Properties predicted by machine learning for known or invented materials (not first-principles results)

According to ML-r2SCAN meta-GGA, BaAu3Cd2 (R3) has a Debye temperature of 140 K.
At the ML-r²SCAN shifted to the HSE06 gap level, Gd2H4O (R-3m) shows an onset of direct absorption at 10 per μm of 3.4 eV.
At the ML-r2SCAN meta-GGA level, K2MgSiO4 (I-4) shows a volume of 15 Å³ per atom.
At the ML-r2SCAN meta-GGA level, AuAg2Zn3 (Cmmm) shows an interband ε2 (1.25 eV) of 5.7.
At the ML-r²SCAN+rVV10 level, Fd-3m ZnGa2O4(110) on P-4m2 Si3Ge(112) [diamond structure (110)] shows an interface dipole of -0.2 eV.
At the ML-r²SCAN+rVV10 level, Er(0001) on a TiC(100) substrate, lattice match 2 shows a contact potential of -1.1 eV.
According to ML-r2SCAN meta-GGA, LiSrVF6 (P-31c) has a distance to the next conduction band of its spin of 0.0 eV.
According to ML-r2SCAN meta-GGA, Zr2Cr2Ir2Pt (P4/mmm) has a resistivity times mean free path of 18 ×10⁻¹⁶ Ω m².